Surrogate-model predictions

At the surrogate r2SCAN+rVV10 level, the MAX-phase Zr2InN(0001)/CsCl-type TbMg(100) interface shows an ideal work of separation (W_sep) of 2.77 J/m².

At the surrogate r2SCAN+rVV10 level, the face-centered cubic Al(100)/cubic BAs(110) interface (remark: this method failed a lab check: work of separation) shows an ideal work of separation (W_sep) of 1.74 J/m².

According to surrogate r2SCAN+rVV10, anti-CdI2-structured Nb2C(0001) with a Cu3Au(111) overlayer (remark: this method has passed no lab check, and failed one on pairs that react) has a separation work of 4.07 J/m².

At the surrogate r2SCAN+rVV10 level, the tetragonal Zr3Te(110)/face-centered cubic Pd(110) interface shows an ideal work of separation (W_sep) of 5.63 J/m².

According to surrogate r2SCAN+rVV10, the hexagonal HfB2(10-11)/MAX-phase Ti2GaN(0001) interface has an ideal work of separation (W_sep) of 4.44 J/m².

According to surrogate r2SCAN+rVV10, the 4H SiC(0001)A/cubic KCl(100) interface has an ideal work of separation (W_sep) of 0.31 J/m².

At the surrogate r2SCAN+rVV10 level, Cr(110) on V2C(110) (ζ-Fe2N structure) (remark: this method has passed no lab check, and failed one on pairs that react) shows a separation work of 3.95 J/m².

According to surrogate r2SCAN+rVV10, the orthorhombic Ca3SiO(001)/trigonal MgBr2(0001) interface has an ideal work of separation (W_sep) of 0.4 J/m².

At the surrogate r2SCAN+rVV10 level, the orthorhombic CaSnO3(001)/orthorhombic Na2PtO2(001) interface shows an ideal work of separation (W_sep) of 0.99 J/m².

According to surrogate r2SCAN+rVV10, zircon-structured HfSiO4(101) with a RuAl(110) overlayer (remark: this method failed a lab check: a work of adhesion's change between two substrates) has a separation work of 1.36 J/m².

At the surrogate r2SCAN+rVV10 level, the TaN(10-10) [P-6m2]/bct In(110) interface shows an ideal work of separation (W_sep) of 1.17 J/m².

At the surrogate r2SCAN+rVV10 level, the cubic Si(111)/cubic AlAs(111)B interface shows an ideal work of separation (W_sep) of 1.88 J/m².

At the surrogate r2SCAN+rVV10 level, Fm-3m HfC(100) on P-3m1 CaMg2Bi2(10-11) (remark: this method failed a lab check: work of separation) shows an ideal work of separation (W_sep) of 0.76 J/m².

At the surrogate r2SCAN+rVV10 level, the cubic TiRu(111)/tetragonal TaMoN(001) interface shows an ideal work of separation (W_sep) of 2.75 J/m².

According to surrogate r2SCAN+rVV10, Hf(0001) on Ta2C(01−12) (anti-CdI2 structure) (remark: this method has passed no lab check, and failed one on pairs that react) has a separation work of 4.01 J/m².

At the surrogate r2SCAN+rVV10 level, the cubic CoGa(110)/orthorhombic inverse perovskite Sr3SiO(100) interface (remark: this method failed a lab check: work of separation) shows an ideal work of separation (W_sep) of 1.44 J/m².